Estimated by a model fitted to DFT

film of Fm-3m Ag (111) on Fd-3m NdPt2 (110)
functional: ML-estimated r2SCAN+rVV10
work of separation W_sep: 2.3 J m-2

film of P-6m2 WC (11-20) on P6_3/mmc Os (10-11)
functional: ML-estimated r2SCAN+rVV10
work of separation W_sep: 6.4 J m-2

film of P6_3/mcm Hf5Si3 (0001) on Fm-3m Al (110)
functional: ML-estimated r2SCAN+rVV10
work of separation W_sep: 3.4 J m-2

film of P4/mmm NbIr (101) on Ibam V6Si5 (010)
functional: ML-estimated r2SCAN+rVV10
work of separation W_sep: 4.6 J m-2

film of I4/m Nb21S8 (100) on P2_13 OsSi (100)
functional: ML-estimated r2SCAN+rVV10
remark: this method failed a lab check: work of separation
work of separation W_sep: 4 J m-2

film of P-4m2 InGaSb2 (112) [zincblende (110)] on Pa-3 MgSe2 (110)
functional: ML-estimated r2SCAN+rVV10
work of separation W_sep: 0.8 J m-2

F-43m AlSb(110) on Pnma ScAlO3(001)
functional: ML-estimated r2SCAN+rVV10
work of separation W_sep: 0.9 J m-2

film of P4/mbm Hf3Si2 (100) on Cmce Ta3I7 (001)
functional: ML-estimated r2SCAN+rVV10
remark: this method failed a lab check: work of separation
work of separation W_sep: 1 J m-2

Pnma IrGe(011) on P63/mmc ZrNi3(10-10)
functional: ML-estimated r2SCAN+rVV10
work of separation W_sep: 3.5 J m-2

film of I4/mmm In (001) on Cmcm CaTi2O4 (010)
functional: ML-estimated r2SCAN+rVV10
work of separation W_sep: 1.4 J m-2

film of Pm-3m LaMg (110) on P4_2/mnm CrO2 (101)
functional: ML-estimated r2SCAN+rVV10
work of separation W_sep: 3.7 J m-2

film of I4/mcm Mo5Ge3 (110) on R3m InSe (0001)
functional: ML-estimated r2SCAN+rVV10
remark: this method failed a lab check: work of separation
work of separation W_sep: 1.2 J m-2

film of Im-3m Fe (110) on C2/m Y2Si2O7 (010)
functional: ML-estimated r2SCAN+rVV10
remark: this method failed a lab check: work of separation
work of separation W_sep: 0.8 J m-2

film of P6_3/mmc NbSe2 (0001) on Pm-3m ThRh3 (100)
functional: ML-estimated r2SCAN+rVV10
work of separation W_sep: 2.4 J m-2

film of Fm-3m ZrC (100) on P-3m1 SrMg2Bi2 (10-11)
functional: ML-estimated r2SCAN+rVV10
remark: this method failed a lab check: work of separation
work of separation W_sep: 0.9 J m-2

Fd-3m LuRh2(100) on P-43m Cu3TaS4(100)
functional: ML-estimated r2SCAN+rVV10
remark: this method failed a lab check: work of separation
work of separation W_sep: 2.1 J m-2

α-silicon nitride-type Si3N4 (10−10)–In (101) interface
functional: ML-estimated r2SCAN+rVV10
remark: this method failed its lab check
work of separation W_sep: 1.5 J m-2

Y2Si2O7 (111)–Zn (0001) interface
functional: ML-estimated r2SCAN+rVV10
remark: this method failed a lab check: a work of adhesion's change between two substrates
work of separation W_sep: 0.6 J m-2

HfSi2 (111)–Ti (0001) interface
functional: ML-estimated r2SCAN+rVV10
remark: this method has passed no lab check, and failed one on pairs that react
work of separation W_sep: 4.3 J m-2

film of I4/mcm CoSn2 (101) on P6_3/mmc Co (10-10)
functional: ML-estimated r2SCAN+rVV10
work of separation W_sep: 2.8 J m-2

film of F-43m NbRuSb (110) on R-3m KDyS2 (10-14)
functional: ML-estimated r2SCAN+rVV10
work of separation W_sep: 1 J m-2

film of P6_3/mmc Ru (10-11) on I4/mcm CoSn2 (100)
functional: ML-estimated r2SCAN+rVV10
work of separation W_sep: 2.8 J m-2

film of Pm-3m ErMg (111) on Im-3m Nb (100)
functional: ML-estimated r2SCAN+rVV10
work of separation W_sep: 2.9 J m-2

film of F-43m BP (100) on P2_1/c Ag2SiS3 (001)
functional: ML-estimated r2SCAN+rVV10
work of separation W_sep: 2 J m-2

film of I4/mmm In (101) on P6_3/mcm Sc5Si3 (0001)
functional: ML-estimated r2SCAN+rVV10
work of separation W_sep: 2.1 J m-2

Cmcm SrSn(111) on P42/mnm Ti2N(111)
functional: ML-estimated r2SCAN+rVV10
work of separation W_sep: 2.2 J m-2

film of F-43m TmNiSb (110) on I4/mmm Sm2O2Te (103)
functional: ML-estimated r2SCAN+rVV10
work of separation W_sep: 1.4 J m-2

film of I4/mmm Pt2Si (101) on Cmcm Pd3Te2 (021)
functional: ML-estimated r2SCAN+rVV10
work of separation W_sep: 2.3 J m-2

P4/mbm V3B2(201) on P6/mmm MgB2(10-10)
functional: ML-estimated r2SCAN+rVV10
work of separation W_sep: 5.1 J m-2

film of Cmcm NbB (001) on Fm-3m CaSe (100)
functional: ML-estimated r2SCAN+rVV10
remark: this method failed a lab check: work of separation
work of separation W_sep: 1.6 J m-2

film of Fm-3m GeTe (100) on P4/nmm LaOCl (001)
functional: ML-estimated r2SCAN+rVV10
work of separation W_sep: 0.4 J m-2

Pm-3m ScAl3(100) on P63/mmc Ti(10-10)
functional: ML-estimated r2SCAN+rVV10
work of separation W_sep: 3.8 J m-2